RbMnFeF7 (space group P2_1/c, monoclinic) by ML-r2SCAN+U and HSE06 → ε_s 7.5